Estimates, from a fitted model

# ML-estimated electrical resistivity [μΩ cm]; ML-estimated atomic volume [Å³]; ML-estimated bulk modulus [GPa]
FeVSi: 159 12.26 187
CaCu₂As₂: 53 17.78 74
Tb₅C₈Rh₃: 105 14.22 150
Ge3W2: 78 15.22 200
ZrOAu: 65 14.90 166
Yb₈Al₃: 64 31.0 30.3
Sr₂MnFe₂Sb₄: 306 25.0 47.4
NdFe₂P₂: 125 15.36 101
B₂LaPd₂: 65 15.11 133
Li₂Lu₃Bi₃ (space group Cmcm): 64 24.8 57
TbNi₂B₂Bi (space group I4/mmm): 56 14.09 137
Ce6GeMn23: 246 16.58 81
Ba3O: 90 52.6 9.8
Pd₂Ga₂Ge: 33.4 16.05 122
V2Pt: 128 14.16 237
Ni₂Rh: 9.0 11.97 210